ML-r2SCAN+U predicts that orthorhombic NiLa$_{4}$MgO$_{8}$(110) surface (#65) (from the bulk band edges) has an ionization potential of 3.42 eV.

ML-r2SCAN+rVV10 predicts that trigonal Cd$_{3}$V$_{6}$Hf$_{3}$Se$_{16}$S$_{6}$ (#162) (remark: without LO-TO splitting) has a highest-frequency Γ mode without LO–TO splitting of 399 cm-1.

ML-RPBE gives tetragonal Cu$_{2}$HfTa(310) surface (#140) a ΔE_N (RPBE) of -2.47 eV.

an ML model of a learned potential gives glassy Si$_{0.85}$Ta$_{0.1}$La$_{0.05}$O$_{x}$N$_{y}$ (N/(N+O) = 0.39) a mass density of 3.47 g/cm³.

ML-r2SCAN+rVV10 gives Sr4Zn2CuP12Pt10 (R3m) an ω$_{p}$ of 3.08 eV.

ML-r2SCANh predicts that triclinic Zn$_{3}$Ti$_{2}$ThCa$_{6}$N$_{10}$ (#2) has a total (electronic + ionic) dielectric constant of 18.8.

ML-r2SCAN, quasi-harmonic to first order gives Sc4HfN5 (I4/mmm) an average linear CTE at 300 K (r2SCAN) of 6.9 ppm/°C.

ML-r²SCAN gives La3SnTe (Cmcm) an estimated electronic band gap of 0.00 eV.